Estimates, from a fitted model

Each compound, then its ML-estimated band gap energy [eV]
InPS3 is 2.38
CsInZnH6 is 3.87
KPrSi0.3Ge0.7Se4 is 2.36
HfEu3Bi3S11 is 1.02
Be3Al1.88B0.12Si6O18 is 8.95
Rb2Na3Sb3O7 is 3.41
Sr0.4Pb0.6Se is 1.35
cubic SnOs3Se8 (Ia-3, cubic) is 0.70
Ba2La4Zn0.75Cu0.25PtO10 is 2.45
Cd0.98Sr0.02BiClO2 is 3.09
Sn0.02Pb0.98HfO3 is 3.47
orthorhombic Ge0.48Pb0.52S (Pnma, orthorhombic) is 1.33
Cu2Zn0.71Cd0.29SnS4 is 1.44
Mg0.9Co0.1Ti2NiO6 is 2.41
Ge2.91Si0.09N4 is 3.34
KSr2In0.63Al0.37C4N8 is 3.65